Machine-learning estimates for known or invented materials (not calculations):

ML-HSE predicts that tetragonal La3BiCu2O8 (space group P4mm, #99) has an ε∞ of 5.27.

ML-r2SCAN+U predicts that orthorhombic MgNiTiO(PO4)2 (space group Pnma, #62) has an effective hole mass of 5.2 m_e.

ML-r2SCAN with HSE06's shift predicts that amorphous 84SiO2-11ZrO2-5BaO (mol%) (remark: a learned potential made the glass; this method failed a lab check) has a predicted E_Tauc of 6.06 eV.

ML-r2SCAN+rVV10 with HSE06 band edges gives a Zn(0001) contact to 1L-MoSi2N4 (remark: this method failed a lab check) a ΦBn of 0.35 eV.

ML-r2SCAN+rVV10 gives CsTh2Sb3 (space group P21/m) an enthalpy of formation of -0.94 eV/atom.

ML-r²SCAN predicts that SnGe3Se4 (space group Pm) has an ε_elec from r2SCAN of 13.6.

ML-r²SCAN gives amorphous La0.54Si0.46O1.195N0.357 (remark: a learned potential made the glass) a predicted Eg including tail states of 3.33 eV.

ML-HSE predicts that RaSrBiI (space group R3m) has a predicted band-gap energy of 1.47 eV.

ML-HSE06+SOC gives the GaN/Al0.875In0.125N heterojunction on a (0001) Al0.375Ga0.625N substrate (remark: this method failed a lab check) a band offset CBM(second layer) − CBM(first layer) of 0.61 eV.

ML-r2SCAN+rVV10 with HSE06 band edges predicts that Ca2Ge(001) (Pnma) with a NaBiO3(0001) (R-3) overlayer has a band offset VBM(film) − VBM(substrate) of -3.39 eV.

ML-r2SCAN+U predicts that triclinic Mg8AlCr7Cl40 (space group P-1, #2) has a bulk modulus of 18.8 GPa.

ML-r²SCAN predicts that one aluminum and one bismuth atom with their lattice sites swapped in AlBi3P4 (space group P-43m) (charge: 0) has a total energy change on exchanging the positions of two nearby atoms of 0.61 eV.

ML-r²SCAN gives AuMg2 (space group Fm-3m) an orientation-averaged linear expansion coefficient α(300 K) of 15.3 10⁻⁶/K.

ML-r²SCAN gives the Er2Pt/GaAs(100) metal-semiconductor junction an interface energy per unit area of -1.03 J m-2.

ML-r²SCAN predicts that orthorhombic Tb2SiC2SeO2 (space group Pbcm, #57) (remark: without LO-TO splitting) has a top zone-centre optical mode of 1569 cm^-1.

ML-r²SCAN gives orthorhombic SrTi5O11 (space group Pnma, #62) a predicted band-gap energy of 3.16 eV.

an ML model of a learned potential gives amorphous 38.9Al2O3-50GeO2-11.1TiO2 (mol%) a mass density of 3.34 g cm⁻³.

ML-r2SCAN+rVV10 gives NaCl(110) (Fm-3m) deposited on Ca2Ge(100) (Pnma), lattice match 2 (remark: this method failed a lab check) a work of separation W_sep of 0.69 J m-2.

ML-HSE predicts that amorphous Ge14Si5S43Se38 (remark: a learned potential made the glass) has a predicted E_gap (excl. tail states) of 2.76 eV.

ML-r²SCAN predicts that orthorhombic Gd2Pt (space group Pmmm, #47) has a shear modulus μ of 21.8 GPa.

ML-HSE predicts that a (111)-oriented surface of orthorhombic Sr2BiGaSe5 (space group Pnma, #62) (from the bulk band edges) has an ionization potential (IP) of 5.62 eV.

ML-r²SCAN gives Ta3Ag/a-Al2O3 (remark: a learned potential made the glass) an unrelaxed Wad of 1.54 J m-2.

ML-r2SCAN+rVV10 gives Nb(110) on W-ended WC(0001) (tungsten carbide structure) (remark: this method failed a lab check) a work of separation W_sep of 5.22 J m-2.

an ML model of a dielectric-dependent hybrid+SOC predicts that the β-In0.5Al1.5O3/β-Al1.25In0.25Ga0.5O3 heterojunction on a (−201) β-Ga2O3 substrate (remark: this method failed a lab check) has a band offset CBM(second layer) − CBM(first layer) of -0.24 eV.